Surrogate-model predictions

VB(010)/Pd(110) was studied in ML-r²SCAN+rVV10, where its work of separation W_sep equals 4.61 J m-2.

Cmcm YGe(111) on Fm-3m LaBi(100) was studied in ML-r²SCAN+rVV10, where its work of separation W_sep equals 1.27 J m-2.

ZrSi2(010)/Ru(0001) was studied in ML-r²SCAN+rVV10, where its work of separation W_sep equals 5.16 J m-2.

LuMg(111)/Mo2C(010) was studied in ML-r²SCAN+rVV10, where its work of separation W_sep equals 4.06 J m-2.

Within ML-r²SCAN+rVV10, P4/nmm TaMoN(001) on Imma SiB3(100) (remark: this method failed a lab check: work of separation) is found to have a work of separation W_sep of 2.72 J m-2.

Cu(100)/MgGeP2(001) was studied in ML-r²SCAN+rVV10 (remark: this method failed a lab check: work of separation), where its work of separation W_sep equals 2.32 J m-2.

Within ML-r²SCAN+rVV10, Pt3Si(11-1)/Hf3Ge2(110) is found to have a work of separation W_sep of 4.65 J m-2.

Within ML-r²SCAN+rVV10, the C-terminated WC(0001)/Pt(001) interface (remark: this method has passed no lab check, and failed one on pairs that react) is found to have a work of separation W_sep of 4.93 J m-2.

Ti8C5(0001)/NdSb(100) was studied in ML-r²SCAN+rVV10, where its work of separation W_sep equals 2.28 J m-2.

P4/nmm BiOF(001) on C2221 Y3TaO7(010) was studied in ML-r²SCAN+rVV10, where its work of separation W_sep equals 0.97 J m-2.

P3112 V6C5(0001) on P-3m1 Sm2O2S(0001) was studied in ML-r²SCAN+rVV10 (remark: this method failed a lab check: work of separation), where its work of separation W_sep equals 2.29 J m-2.

Within ML-r²SCAN+rVV10, WB(001)/Cu3Sn(001) is found to have a work of separation W_sep of 2.55 J m-2.